# A fitted model's guesses (not calculations)

Pd4CuGe (Cmmm) by ML-r2SCAN meta-GGA → Im ε_inter at ħω = 3 eV 10
Ir2PdGe (P21/m) by ML-r2SCAN meta-GGA → Im ε_inter at ħω = 3 eV 15
Ba6AgSn (I4/mmm) by ML-r2SCAN meta-GGA → Im ε_inter at ħω = 3 eV 5.8
Pd4CuSe8 (F-43m) by ML-r2SCAN meta-GGA → Im ε_inter at ħω = 3 eV 11
Sc5CrRu6 (Immm) by ML-r2SCAN meta-GGA → Im ε_inter at ħω = 3 eV 16
LaRhGa4 (Cmmm) by ML-r2SCAN meta-GGA → Im ε_inter at ħω = 3 eV 14
LaRhSb3 (Pbcm) by ML-r2SCAN+rVV10 → Im ε_inter at ħω = 3 eV 14
Y3Rh4Zn (Cmme) by ML-r2SCAN meta-GGA → Im ε_inter at ħω = 3 eV 12
Mg2PtLa (Pmmn) by ML-r2SCAN meta-GGA → Im ε_inter at ħω = 3 eV 8
NbW2 (I4/mmm) by ML-r2SCAN meta-GGA → Im ε_inter at ħω = 3 eV 20
Hf4MnPd3 (P4/mmm) by ML-r2SCAN meta-GGA → Im ε_inter at ħω = 3 eV 11
Zr2IrPd (P21/m) by ML-r2SCAN meta-GGA → Im ε_inter at ħω = 3 eV 16
MgNi2RhSi (P4/mmm) by ML-r2SCAN meta-GGA → Im ε_inter at ħω = 3 eV 9
Mg12ZrGe6Ir3W2 (Cm) by ML-r2SCAN meta-GGA → Im ε_inter at ħω = 3 eV 15
Yb3Pd3K (Imm2) by ML-r2SCAN meta-GGA → Im ε_inter at ħω = 3 eV 7.6
Cu3S (Fm-3m) by ML-r2SCAN meta-GGA → Im ε_inter at ħω = 3 eV 12
SrPtAgGa2 (P4/nmm) by ML-r2SCAN meta-GGA → Im ε_inter at ħω = 3 eV 5.3
Hf2TiNi12Mo (Pmm2) by ML-r2SCAN meta-GGA → Im ε_inter at ħω = 3 eV 22
Sc3MgAl12 (P4/mmm) by ML-r2SCAN meta-GGA → Im ε_inter at ħω = 3 eV 19
Y3Pd9Si2Sb3 (R3m) by ML-r2SCAN meta-GGA → Im ε_inter at ħω = 3 eV 11
Ta10SnRu5 (P-1) by ML-r2SCAN meta-GGA → Im ε_inter at ħω = 3 eV 23
VMo3Al2 (P4mm) by ML-r2SCAN meta-GGA → Im ε_inter at ħω = 3 eV 26
TlCd3In3Sb3S4 (R3m) by ML-r2SCAN+rVV10 → Im ε_inter at ħω = 3 eV 9
CaInAs (P-3) by ML-r2SCAN meta-GGA → Im ε_inter at ħω = 3 eV 17